Estimates, from a fitted model

Each compound, then its ML-estimated thermal expansion coefficient [10⁻⁶/K]
monoclinic KLi7Ge2O8 (C2/m, monoclinic): 18.2
LaLiAs2: 16.8
Na0.98Fe0.6Co0.4O2: 9.6
Hf0.26Ta0.74: 6.4
Ag12Sb4S13: 16.6
Na6Ca3C3N8: 18.6
Ir0.4V0.6: 8.2
cubic Nb7Ge (Pm-3, cubic): 7.5
cubic TiIn0.9N0.1 (Fm-3m, cubic): 12.0
RbCrSe2: 15.0
NbCrSeO6: 9.5
OSc: 11.9
SbSn4: 18.6
BaNi: 18.3
Si2SeB: 7.0
Eu2O2CBr2: 17.2
cubic PtMo2O8 (P2_13, cubic): 10.7
Zr0.75Hf0.25PdSi: 9.5
ScGaO3: 8.0